Note: every value here is a machine-learned estimate of the named method's result; none was calculated or measured. Some random noise has been added.

The predicted complex binding energy (sum of the two neutral formation energies minus that of the neutral pair) for an interstitial Ta atom next to H substituting for Si in silicon, using surrogate HSE06, is 2.9 eV.
The surrogate HSE06 number for the interstitial-to-cluster binding energy of interstitial S trapped by the Al4V cluster in silicon (remark: all defects neutral) is about 6.27 eV.
System: a single Au interstitial bound to a vacancy whose nearest neighbours include three Al in silicon; functional: surrogate HSE06; capture energy (drop in energy on adding one neutral interstitial to the neutral cluster): 4.4 eV.
Checked the surrogate r2SCAN work of adhesion (energy per area to part the interface into relaxed surfaces, leaving the impurity where the energy is lower) for Ta(110) deposited over a sheet density of 4.5e14 Ti atoms per cm² on tetragonal zirconia-type HfO2(101) (remark: not checked against measurements) and got about 1.21 J/m2.
Evaluating the pair dissociation energy (energy needed to split the neutral pair into isolated neutral defects) for a single Sr atom replacing Zn in the first coordination shell of the In-on-Zn substitution in zinc-blende ZnS with surrogate HSE06 gives 0.8 eV.
At the surrogate r2SCAN level, the interfacial segregation energy (energy at the preferred interface site, taking the semiconductor interior as zero) for the WNi4 (relaxed from COD 1523560)/Si(001) heterointerface hosting the vanadium interstitial (remark: an idealized interface) is about -1.8 eV.
The short answer is that the surrogate r2SCAN+rVV10 separation energy per unit area (after relaxation, impurity kept on the side that minimizes the energy) for the In(101)/VSi-ended V3Si(001) (A15 structure) junction incorporating 4.6e14 atoms/cm² of Zr (remark: this method has passed no lab check, and failed one on pairs that react) is 2.57 J/m².
With exchange and correlation described by surrogate HSE06, the neutral binding energy (referenced to the two isolated neutral defects, positive if pairing is favoured) for the As-on-Zn substitution with Cr substituting for Zn as its nearest neighbour in zinc-blende ZnSe is 0.9 eV.
As for the interface between Sr(001) and Ti-ended TiB2(0001) (aluminium diboride structure) containing H impurities at 9.9e14 cm⁻² (remark: not checked against measurements), the work of separation (relaxed separated slabs minus the joined interface, per unit area, with the impurity on its preferred side) with surrogate r2SCAN comes out at 1.0 J/m2.
Estimated bulk-to-interface transfer energy (dopant energy at the best interface site minus that in the semiconductor) for an interstitial B atom at the interface between V2C (relaxed from COD 1533881) and Si(001) (remark: an idealized interface) (surrogate r2SCAN): -3.1 eV.
Applied to Si containing Ru on the Si sublattice and a single Ta atom replacing Si as nearest neighbours, surrogate HSE06 gives the pair binding energy (energy of the isolated neutral defects minus that of the neutral pair) as 1.7 eV.
